Estimates, from a fitted model

Columns: ML-estimated ΔH_f [eV/atom]; ML-estimated thermal expansion coefficient α [ppm/°C]; ML-estimated mean atomic volume [Å³ per atom]; ML-estimated thermal conductivity k [W/(m K)]
TbOF: -4.21 12.6 13.5 5.00
intermetallic PtNi4 (R-3m, #166): -0.08 12.1 11.9 93
SrGaSiO4Br: -2.82 11.2 14.9 2.26
thallium zinc silver sulfide Tl2ZnAg2S3: -0.38 14.9 23 0.403
MnHClO: -1.56 16.7 14.0 2.40
I2O: -0.15 32.7 29 1.43
NaSrF3: -3.70 25.4 15.0 2.86
Zr2Pt: -0.83 11.1 20 9.3
IrTi2O6: -2.44 5.7 10.6 6.8
rubidium sodium cerium chloride Rb2NaCeCl6: -2.44 26.5 32 0.82
neodymium dioxide: -3.24 11.9 13.9 4.62
calcium niobium iron oxide Ca3Nb2FeO9: -3.00 9.4 12.0 1.89
copper antimony ditelluride (Pnma, #62): -0.13 14.8 28 1.94
LiMo2BO8: -2.16 17.1 12.7 2.62
thulium oxide Tm3O7: -3.25 10.7 12.1 3.07
Rb3EuBr6: -2.04 29.2 40 0.87
Na3Cu2SbO6: -1.55 15.3 11.3 3.39
rubidium cadmium fluoride Rb4CdF6 (R-3c, #167): -2.79 26.2 20 1.01
RbNa4AsS2N2: -0.69 25.6 20 1.41
BaCS3: -1.13 23.8 24 1.08
BiSe0.7S0.3I: -0.37 22.0 31 0.58
cobalt silver tin sulfide CoAg2SnS4: -0.40 6.4 22 0.93
ScTi3PO10: -3.23 5.7 11.5 3.03
RbPrF4: -3.96 19.6 16.6 2.20